Estimates for ideal, clean interfaces

formula; theory; remark; work of separation [J/m²]
Ge3N4 (10-10)/LaCuOS (001) interface; ML-estimated r²SCAN+rVV10; -; 2.1
Cu (111)/FeRh (110) interface; ML-estimated r²SCAN+rVV10; -; 3.6
Nb5N6 (0001)/Na3As (10-10) interface; ML-estimated r²SCAN+rVV10; this method failed a lab check: work of separation; 2.3
cubic CuI (100)/FeSe2 (101) interface; ML-estimated r²SCAN+rVV10; -; 0.5
AlGaN2 (100) [wurtzite (11-20)]/RbLuS2 (0001) interface; ML-estimated r²SCAN+rVV10; -; 0.3
Ti3InN (110)/PdHg (101) interface; ML-estimated r²SCAN+rVV10; -; 3.3
Y4C5 (100)/Pt (100) interface; ML-estimated r²SCAN+rVV10; -; 3.3
Pm-3m LaPb3(110) on Im-3m Mo(100); ML-estimated r²SCAN+rVV10; -; 2.8
Ca2Ta2O7 (100)/AlN (11-20) interface; ML-estimated r²SCAN+rVV10; -; 1.6
Au (111)/SrMg2As2 (0001) interface; ML-estimated r²SCAN+rVV10; this method failed a lab check: work of separation; 1.4
MoC (10-10)/Ti2C (100) interface; ML-estimated r²SCAN+rVV10; -; 4.6
Fd-3m LiZn(111) on P42/mnm SnO2(101); ML-estimated r²SCAN+rVV10; this method failed a lab check: work of separation; 2.5
Pm-3m HfIr3(110) on Fm-3m Ag(100); ML-estimated r²SCAN+rVV10; -; 3.3
LaCuO2 (01-12)/Tm2O2S (0001) interface; ML-estimated r²SCAN+rVV10; -; 1
P4/mbm Nb3B2(111) on P63/mmc Tc(0001); ML-estimated r²SCAN+rVV10; -; 5
IrGe (011)/LaN (100) interface; ML-estimated r²SCAN+rVV10; this method failed a lab check: work of separation; 2.1
TiO (20-1)/VN (100) interface; ML-estimated r²SCAN+rVV10; -; 3.4
K2PtS2 (001)/MgTe2 (100) interface; ML-estimated r²SCAN+rVV10; -; 0.3
NbRh3 (100)/HoTl (100) interface; ML-estimated r²SCAN+rVV10; -; 4.5
TiTe2 (0001)/LaPd3 (111) interface; ML-estimated r²SCAN+rVV10; -; 1.3
NbRu (101)/Y2C (0001) interface; ML-estimated r²SCAN+rVV10; -; 3
WSi2 (110)/AgAuF4 (112) interface; ML-estimated r²SCAN+rVV10; this method failed a lab check: work of separation; 2.7
P-3m1 SrZn2As2(0001) on P-3m1 BaMg2Bi2(0001); ML-estimated r²SCAN+rVV10; -; 0.9
TaN (10-11) [P-6m2]/trigonal La2O3 (0001) interface; ML-estimated r²SCAN+rVV10; this method failed a lab check: work of separation; 2.2